Estimated by a model fitted to DFT

hexagonal CrSb (0001) covered by cubic LuMg (111) was studied in surrogate r2SCAN+rVV10, where its work of separation equals 2.61 J/m2.